Values estimated by a neural network for possibly hypothetical materials (not first-principles results):

Calculations on Dy on Ca's site in Ca2V2O7 (C2/m) (in the growth that favours it most) with ML-r²SCAN with HSE06 band edges (remark: further charges may be stable) yield a charge-state 0 formation energy (EF at the VB maximum) of 0.8 eV.
With ML-r²SCAN with HSE06 band edges, we obtain for a tantalum dopant on a zirconium site in t-ZrO₂ (growth conditions giving the lowest defect formation energy) (remark: further charges may be stable) a charge-state 0 formation energy (EF at the VB maximum) of 1.0 eV.
With ML-r²SCAN with HSE06 band edges, we obtain for an antimony dopant on a germanium site in Be₂Ge₂AsP₃ (C2) (growth conditions giving the lowest defect formation energy) (remark: further charges may be stable) a charge-state 0 formation energy (EF at the VB maximum) of 1.8 eV.
Calculations on a germanium vacancy in Lu₂Ge₄O₁₁ (C2/c) (growth conditions giving the lowest defect formation energy) with ML-r²SCAN with HSE06 band edges (remark: further charges may be stable) yield a charge-state 0 formation energy (EF at the VB maximum) of 5.6 eV.
With ML-r²SCAN with HSE06 band edges, we obtain for an oxygen dopant on a sulfur site in CoAsS (Pbca) (growth conditions giving the lowest defect formation energy) (remark: further charges may be stable) a charge-state 0 formation energy (EF at the VB maximum) of 1.4 eV.
Calculations on the gallium self-interstitial in AlGa₇P₈ (Ccc2) (growth conditions giving the lowest defect formation energy) with ML-r²SCAN with HSE06 band edges (remark: further charges may be stable) yield a charge-state 0 formation energy (EF at the VB maximum) of 4.2 eV.
With ML-r²SCAN+rVV10 with HSE06 band edges, we obtain for a calcium vacancy in Zn₆CaSrTe₈ (P3m1) (growth conditions giving the lowest defect formation energy) (remark: further charges may be stable) a charge-state 0 formation energy (EF at the VB maximum) of 1.3 eV.
With ML-r²SCAN with HSE06 band edges, we obtain for an oxygen dopant on a fluorine site in TaBaF₇ (P2₁/m) (growth conditions giving the lowest defect formation energy) (remark: further charges may be stable) a charge-state 0 formation energy (EF at the VB maximum) of 1.9 eV.
With ML-r²SCAN with HSE06 band edges, we obtain for a gallium dopant on a germanium site in GeN₂O₆ (P2₁/c) (growth conditions giving the lowest defect formation energy) (remark: further charges may be stable) a charge-state 0 formation energy (EF at the VB maximum) of 1.4 eV.
Calculations on Ge on Cd's site in Cd2MgSe2S (Cmc21) (in the growth that favours it most) with ML-r²SCAN+rVV10 with HSE06 band edges (remark: further charges may be stable) yield a charge-state 0 formation energy (EF at the VB maximum) of 1.1 eV.
With ML-r²SCAN+rVV10 with HSE06 band edges, we obtain for a barium dopant on a potassium site in TbKS₂ (R-3m) (growth conditions giving the lowest defect formation energy) (remark: further charges may be stable) a charge-state 0 formation energy (EF at the VB maximum) of 0.5 eV.
Calculations on F on S's site in Cu2MgSiTe3S (Cm) (in the growth that favours it most) with ML-r²SCAN+rVV10 with HSE06 band edges (remark: further charges may be stable) yield a charge-state 0 formation energy (EF at the VB maximum) of 2.5 eV.
Calculations on a vanadium dopant on a barium site in AlGaBaTe₄ (P4/nbm) (growth conditions giving the lowest defect formation energy) with ML-r²SCAN+rVV10 with HSE06 band edges (remark: further charges may be stable) yield a charge-state 0 formation energy (EF at the VB maximum) of 1.6 eV.
Calculations on F on O's site in BaGeSi3O9 (P-6c2) (in the growth that favours it most) with ML-r²SCAN with HSE06 band edges (remark: further charges may be stable) yield a charge-state 0 formation energy (EF at the VB maximum) of 3.0 eV.
With ML-r²SCAN with HSE06 band edges, we obtain for a phosphorus vacancy in Ca₃GaO₃P (P6₃/mmc) (growth conditions giving the lowest defect formation energy) (remark: further charges may be stable) a charge-state 0 formation energy (EF at the VB maximum) of 2.5 eV.
With ML-r²SCAN with HSE06 band edges, we obtain for a mercury vacancy in Zr₄Hg₃Cu₆S₁₂ (R3) (growth conditions giving the lowest defect formation energy) (remark: further charges may be stable) a charge-state 0 formation energy (EF at the VB maximum) of 0.8 eV.
With ML-r²SCAN+rVV10 with HSE06 band edges, we obtain for a carbon dopant on an aluminum site in AlIn₃As₄ (P-43m) (growth conditions giving the lowest defect formation energy) (remark: further charges may be stable) a charge-state 0 formation energy (EF at the VB maximum) of 3.3 eV.
With ML-r²SCAN+rVV10 with HSE06 band edges, we obtain for a magnesium dopant on a zinc site in Al₂ZnTe₄ (I-4) (growth conditions giving the lowest defect formation energy) (remark: further charges may be stable) a charge-state 0 formation energy (EF at the VB maximum) of 0.0 eV.
With ML-r²SCAN with HSE06 band edges, we obtain for the tantalum self-interstitial in TaGaO₄ (C2/m) (growth conditions giving the lowest defect formation energy) (remark: further charges may be stable) a charge-state 0 formation energy (EF at the VB maximum) of 5.3 eV.
Calculations on an arsenic antisite on the indium site in In₃GaAs₄ (P-43m) (growth conditions giving the lowest defect formation energy) with ML-r²SCAN with HSE06 band edges (remark: further charges may be stable) yield a charge-state 0 formation energy (EF at the VB maximum) of 1.3 eV.
With ML-r²SCAN with HSE06 band edges, we obtain for F on O's site in NaZn2Si3O8(OH) (P-1) (in the growth that favours it most) (remark: further charges may be stable) a charge-state 0 formation energy (EF at the VB maximum) of 3.0 eV.
Calculations on Mg on In's site in In2AsP (I-42d) (in the growth that favours it most) with ML-r²SCAN+rVV10 with HSE06 band edges (remark: further charges may be stable) yield a charge-state 0 formation energy (EF at the VB maximum) of 1.1 eV.
Calculations on a fluorine dopant on a tellurium site in Mg₄TeSe₃ (P-43m) (growth conditions giving the lowest defect formation energy) with ML-r²SCAN+rVV10 with HSE06 band edges (remark: further charges may be stable) yield a charge-state 0 formation energy (EF at the VB maximum) of 2.1 eV.
Calculations on F on Te's site in BaSc2Te4 (Pnma) (in the growth that favours it most) with ML-r²SCAN+rVV10 with HSE06 band edges (remark: further charges may be stable) yield a charge-state 0 formation energy (EF at the VB maximum) of 1.5 eV.